Q: What does ML-r2SCAN+rVV10 give for trigonal CdIn2As2Te [P3m1]?
A: The elastic modulus is 58 GPa.

Q: What does ML-r²SCAN give for orthorhombic La5Cr4N5 [Cmmm]?
A: The cell volume per atom is 17 A^3/atom.

Task: estimate the ML-r²SCAN result for Ra4AlO [Pmn21].
Answer: rms Fermi velocity ⟨v_F²⟩^(1/2) 2.5 ×10⁵ m/s

Task: estimate the ML-r²SCAN result for Zr7Sc3Al3Co5 [Cmmm].
Answer: electron spin polarisation at εF 2 %